Surrogate-model predictions

## P-62m TaN(10-11) on C2/m Ni3Sn4(100)
estimated r2SCAN+rVV10 results
ideal work of separation: 2.64 J/m2

## Cmcm SrSn(001) on P4/mmm MnIr(101)
estimated r2SCAN+rVV10 results
ideal work of separation: 1.95 J/m2

## MnBi(10-10) (P6<sub>3</sub>/mmc) deposited on RuIn<sub>3</sub>(101) (P4<sub>2</sub>/mnm)
estimated r2SCAN+rVV10 results
remark: this method failed a lab check: work of separation
ideal work of separation: 1.56 J/m2

## P63/mmc Ti2GaC(0001) on C2/c Nb2O5(100)
estimated r2SCAN+rVV10 results
remark: this method failed a lab check: work of separation
ideal work of separation: 4.42 J/m2

## GaSb(100) (F-43m) deposited on LaOS(201) (Cmce)
estimated r2SCAN+rVV10 results
ideal work of separation: 0.98 J/m2

## CaBr<sub>2</sub>(100) (Pnnm) deposited on MoS<sub>2</sub>(0001) (P6<sub>3</sub>/mmc)
estimated r2SCAN+rVV10 results
ideal work of separation: 0.16 J/m2

## NdPt<sub>2</sub>(110) (Fd-3m) deposited on NbN(100) (Fm-3m)
estimated r2SCAN+rVV10 results
ideal work of separation: 2.17 J/m2

## I4/mcm Mo5Si3(101) on Fddd TiSi2(010)
estimated r2SCAN+rVV10 results
ideal work of separation: 3.86 J/m2

## P31c Si3N4(10-10) on P-62m CaP(10-10)
estimated r2SCAN+rVV10 results
ideal work of separation: 2.9 J/m2

## RbI(100) (Fm-3m) deposited on CaF<sub>2</sub>(110) (Fm-3m)
estimated r2SCAN+rVV10 results
ideal work of separation: 0.26 J/m2

## CuAu(110) (P4/mmm) deposited on RbCl(100) (Fm-3m)
estimated r2SCAN+rVV10 results
remark: this method failed a lab check: work of separation
ideal work of separation: 0.4 J/m2

## ScPd<sub>3</sub>(111) (Pm-3m) deposited on ZnSnF<sub>6</sub>(11-20) (R-3)
estimated r2SCAN+rVV10 results
remark: this method failed a lab check: work of separation
ideal work of separation: 1.21 J/m2

## P-3m1 MgO2H2(0001) on Fm-3m PrN(100)
estimated r2SCAN+rVV10 results
ideal work of separation: 0.72 J/m2

## BaTiO<sub>3</sub>(100) (P4mm) deposited on Si<sub>3</sub>Ge(110) (P-4m2) [diamond structure (100)]
estimated r2SCAN+rVV10 results
ideal work of separation: 1.9 J/m2

## Ta<sub>3</sub>B<sub>2</sub>(111) (P4/mbm) deposited on Nb<sub>3</sub>B<sub>2</sub>(111) (P4/mbm)
estimated r2SCAN+rVV10 results
ideal work of separation: 7.32 J/m2

## Pnma PtGe(011) on P6/mmm MgB2(10-11)
estimated r2SCAN+rVV10 results
ideal work of separation: 2.08 J/m2